These calculated values have been blurred a little, so none is exact

formula	space group	system	theory	remark	result
α-quartz SiO2	-	B on Si's site next to C on O's site	approximate HSE06	-	CBM-referenced depth of ε(-1/-2) 1.57 eV
wurtzite AlN	P63mc	N_i defect with substitutional Si on the Al site as its nearest neighbour	approximate HSE06	-	charge transition level (+1/0) below the conduction band minimum 3.73 eV
monoclinic HfO2	P21/c	complex of interstitial hydrogen and a nitrogen interstitial	approximate HSE06	H_i–N_i(-2) can rearrange into a lower defect; the host may rearrange around H_i–N_i(-2); H_i–N_i can rearrange into a lower defect	depth of the 0/-2 level below the CBM 2.12 eV
monoclinic Ga2O3	-	Mg_Ga-Mg_Ga pair	approximate HSE06	-	transition level below conduction band (-1/-2) 3.69 eV